Estimates for ideal, clean interfaces

estimated r2SCAN+rVV10 gives Pm-3m ScPd3(100) on P213 FeSi(100) (remark: this method failed a lab check: work of separation) a work of separation (WoS) of 3.57 J/m². estimated r2SCAN+rVV10 predicts that TaN(11-20) (P-62m) deposited on Ca2Ge(100) (Pnma) (remark: this method failed a lab check: work of separation) has a work of separation (WoS) of 1.56 J/m². estimated r2SCAN+rVV10 predicts that Au(110) (Fm-3m) deposited on ZrAl3(101) (I4/mmm) has a work of separation (WoS) of 3.47 J/m². estimated r2SCAN+rVV10 predicts that IrGe(011) (Pnma) deposited on NaCl(100) (Fm-3m) (remark: this method failed a lab check: work of separation) has a work of separation (WoS) of 0.38 J/m². estimated r2SCAN+rVV10 predicts that Pbcn Mo2C(010) on Pnma CoB(001) has a work of separation (WoS) of 4.8 J/m². estimated r2SCAN+rVV10 predicts that a film of Pd(111) on OsO2(101) (remark: this method has passed no lab check, and failed one on pairs that react) has an interfacial cleavage energy of 2.22 J/m². estimated r2SCAN+rVV10 gives Cmmm Ta5B6(010) on P63/mmc WS2(0001) (remark: this method failed a lab check: work of separation) a work of separation (WoS) of 0.39 J/m². estimated r2SCAN+rVV10 predicts that Pr(0001) (P63/mmc) deposited on MoSe2(0001) (P63/mmc) (remark: this method failed a lab check: work of separation) has a work of separation (WoS) of 1.28 J/m². estimated r2SCAN+rVV10 predicts that a film of Mo(110) on BaO(001) (remark: this method failed a lab check: a work of adhesion's change between two substrates) has an interfacial cleavage energy of 1.36 J/m². estimated r2SCAN+rVV10 gives Cu3NbSe4(100) (P-43m) deposited on MgAl2O4(100) (Fd-3m) a work of separation (WoS) of 0.87 J/m². estimated r2SCAN+rVV10 predicts that P6/mmm CoSn(10-10) on P63/mmc ZrNi3(10-10) has a work of separation (WoS) of 4.07 J/m². estimated r2SCAN+rVV10 gives a film of Zn(0001) on MgAl2O4(001) (remark: this method failed a lab check: a work of adhesion's change between two substrates) an interfacial cleavage energy of 0.43 J/m². estimated r2SCAN+rVV10 predicts that TiO2(100) (P42/mnm) deposited on PbCl2(100) (Pnma) has a work of separation (WoS) of 0.47 J/m². estimated r2SCAN+rVV10 predicts that MoSe2(0001) (P63/mmc) deposited on CaMg2As2(0001) (P-3m1) has a work of separation (WoS) of 0.43 J/m². estimated r2SCAN+rVV10 predicts that Al(111) on In2O3(110) (bixbyite structure) (remark: this method failed a lab check: a work of adhesion's change between two substrates) has an interfacial cleavage energy of 1.97 J/m². estimated r2SCAN+rVV10 gives CuAu(101) on HfO2(210) (polar orthorhombic hafnia structure) (remark: this method failed a lab check: a work of adhesion's change between two substrates) an interfacial cleavage energy of 1.03 J/m². estimated r2SCAN+rVV10 predicts that CuAu(101) on CoSi(110) (FeSi structure) (remark: this method has passed no lab check, and failed one on pairs that react) has an interfacial cleavage energy of 2.49 J/m². estimated r2SCAN+rVV10 predicts that ZrNi3(0001) (P63/mmc) deposited on Au(100) (Fm-3m) has a work of separation (WoS) of 3.36 J/m². estimated r2SCAN+rVV10 predicts that DyH2(110) (Fm-3m) deposited on PbSb2O6(10-11) (P-31m) (remark: this method failed a lab check: work of separation) has a work of separation (WoS) of 2.49 J/m². estimated r2SCAN+rVV10 predicts that CaS(100) (Fm-3m) deposited on InS(100) (Pnnm) has a work of separation (WoS) of 0.5 J/m². estimated r2SCAN+rVV10 gives P4/mmm FePt(101) on Cmcm CaSO4(100) (remark: this method failed a lab check: work of separation) a work of separation (WoS) of 0.45 J/m². estimated r2SCAN+rVV10 gives Mo5Si3(110) (I4/mcm) deposited on Nb4O5(100) (P42/nmc) a work of separation (WoS) of 3.96 J/m². estimated r2SCAN+rVV10 predicts that Im-3m Ta(110) on Pm-3m BaMoO3(100) has a work of separation (WoS) of 3.77 J/m². estimated r2SCAN+rVV10 gives Zr5Al3C(10-10) (P63/mcm) deposited on Rb2Se(110) (Fm-3m) (remark: this method failed a lab check: work of separation) a work of separation (WoS) of 0.95 J/m². estimated r2SCAN+rVV10 gives Cu6Sn5(110) (C2/c) deposited on Th(100) (Fm-3m) a work of separation (WoS) of 2.73 J/m². estimated r2SCAN+rVV10 predicts that Co(100) (Fm-3m) deposited on Cu2CdSiS4(010) (Pmn21) (remark: this method failed a lab check: work of separation) has a work of separation (WoS) of 1.55 J/m². estimated r2SCAN+rVV10 gives a film of Hf(0001) on KBr(110) (remark: this method failed a lab check: a work of adhesion's change between two substrates) an interfacial cleavage energy of 0.73 J/m². estimated r2SCAN+rVV10 gives Pd4Se(100) (P-421c) deposited on BaZnO2(0001) (P3121) (remark: this method failed a lab check: work of separation) a work of separation (WoS) of 1.41 J/m². estimated r2SCAN+rVV10 gives C2/m Sc2Si2O7(110) on Pm-3m KMnF3(111) a work of separation (WoS) of 1.1 J/m². estimated r2SCAN+rVV10 gives TiSb2(112) (I4/mcm) deposited on InPS4(100) (I-4) (remark: this method failed a lab check: work of separation) a work of separation (WoS) of 1.09 J/m². estimated r2SCAN+rVV10 predicts that Fm-3m YSb(100) on P63/mmc Hf(0001) has a work of separation (WoS) of 2.17 J/m². estimated r2SCAN+rVV10 gives Immm CsO(010) on F-43m ZnS(110) a work of separation (WoS) of 0.36 J/m².